All values below are estimates from a machine-learned model of what the named method would give, not calculations or measurements. Some random noise has been added.

Method: ML-predicted HSE; property: E_bind (positive means attraction) for neutral defects; structure: vanadium on La's site next to interstitial Pt in hexagonal La2O3 (P-3m1); value: about 1.9 eV.
ML-predicted HSE puts the binding energy of the complex (> 0 is attractive) for neutral defects for the Al-Mo pair (Al_Ga–Mo_i) in gallium(III) nitride at 1.17 eV.
The ML-predicted HSE result for the binding energy (positive if they attract) (between neutral defects) of strontium on the tin site paired with a hydrogen interstitial in α-SnO is 0.72 eV.
In ML-predicted HSE, the binding energy (positive if they attract) (between neutral defects) associated with the bismuth–titanium complex (Bi_O–Ti_i) in sinoite (disilicon dinitride oxide) is about 4.0 eV.
Result for a single Si atom replacing Mo immediately neighbouring Ta at a site normally held by Mo in MoS2 monolayer (remark: all defects neutral), ML-predicted HSE level, defect-defect binding energy: 0.6 eV.
The predicted binding energy (positive if they attract) (between neutral defects) for W_{Al}–Hfᵢ in zincblende AlAs, using ML-predicted HSE, is 1.1 eV.
The ML-predicted HSE value of the binding energy (positive if they attract) (between neutral defects) for Re on Sc's site next to interstitial Pt in cubic Sc2O3 (Ia-3) is 1.64 eV.
In ML-predicted HSE, the Eb for neutral pair from neutral constituents (> 0 is attractive) associated with Li on W's site next to interstitial Na in 2H-WSe2 (P63/mmc) is 1.3 eV.
Our ML-predicted HSE estimate of the binding energy (neutral defects, energy released on pairing) for a complex of Cl substituting for C and S at an interstitial site in 4H-SiC (P63mc) is 2.55 eV.
With the ML-predicted HSE functional, the pair binding energy (neutral pair from neutral constituents, positive = bound) for a Fe interstitial paired with P at the Hf position in m-HfO2 works out to about 4.26 eV.
Within the ML-predicted HSE approximation, the association energy (energy cost of separating the pair) for neutral defects for Cd on Sr's site next to interstitial Mo in tetragonal SrTiO3 (I4/mcm) takes the value 2.6 eV.
Evaluating the association energy for neutral defects (energy cost of separating the pair) for a N–Co defect pair (N_Te–Coᵢ) in cubic ZnTe (F-43m) with ML-predicted HSE gives 1.99 eV.
Within ML-predicted HSE, the pair binding energy (> 0 is attractive) for neutral defects for vanadium on the Al site complexed with a Nb interstitial defect in aluminium arsenide comes to 2.2 eV.
ML-predicted HSE | Ba on W's site next to Li on W's site in 2H-WSe2 (P63/mmc) | binding energy of the complex for neutral pair from neutral constituents (energy cost of separating the pair) | 0.9 eV
What does ML-predicted HSE give for the binding energy (separated minus paired, all defects neutral) of a single C atom replacing Mo immediately neighbouring substitutional Bi on the Mo site in MoS2 monolayer? 1.40 eV.
[ML-predicted HSE] The pairwise binding energy for the 1NN complex of a single Au atom replacing Mo with a single Au adatom in MoSe2 monolayer (remark: all defects neutral) is about 1.30 eV.
Evaluating the binding energy (cost of moving the two defects far apart, all species neutral) for N substituting for S as a nearest neighbour of one H atom adsorbed on the sheet in MoS2 monolayer with ML-predicted HSE gives about 3.28 eV.
For the binding energy Eb for neutral pair from neutral constituents (energy cost of separating the pair) for a Br_{F}-Zr_{i} pair in cubic calcium fluoride, the ML-predicted HSE value is about -0.16 eV.
